Cu2Se5 (No. 12) was studied in ML-r2SCAN+rVV10, where its bandgap calculated with spin–orbit coupling (SOC) equals 0.00 eV.
SmRh2P2 (No. 139) was studied in ML-r²SCAN, where its C66 equals 83.6 GPa.
Within ML-r²SCAN, AcCd4Ga4Au (No. 156) is found to have a daylight transmission at 10 nm thickness of 15.6 %.
Sr3Nb2LaO9 (No. 164) was studied in ML-r2SCAN+U, where its ρ0 × λ equals 36.5 ×10⁻¹⁶ Ω m².
TaNbB (No. 69) was studied in ML-r²SCAN, where its volume equals 13.7 Å³/atom.
Within ML-r²SCAN, SrMg14NiO16 (No. 123) is found to have a Weiss constant θ of -223 K.
Within ML-r2SCAN+rVV10 shifted to the HSE06 gap, CaMg8Sb4As2 (No. 164) is found to have a zero-frequency electronic birefringence Δn(0) of 0.076.
a Co2Si(100) contact on Zr3GeO8(001) was studied in ML-r2SCAN+rVV10 with HSE06 band edges (remark: this method failed a lab check), where its hole Schottky barrier equals 4.11 eV.